These calculated values have been blurred a little, so none is exact

monoclinic HfO2 [P21/c], C on O's site next to a vacancy of O by approximate HSE06 hybrid DFT (remark: C_O–v_O(+8) may not be converged; C_O–v_O(+6) may not be converged) => (8+/6+) transition level above the valence band 0.95 eV
4H-SiC [P63mc], S on C's site next to interstitial H by approximate HSE06 hybrid DFT (remark: S_C–H_i(+3) is lower with its parts further apart) => (3+/1+) transition level above the valence band 0.69 eV